Estimated by a model fitted to DFT

* 2H-WSe2 in P63/mmc, C on Se's site next to Mo on W's site: estimated HSE06 binding energy of the pair in charge state 0 -0.05 eV